Rough figures, taken from calculations and perturbed at random

baddeleyite-type HfO₂, substitutional N impurity at the O site next to a substitutional Sn impurity at the Hf site by approximate HSE06 => (−1/+1) charge transition level above the VBM 1.66 eV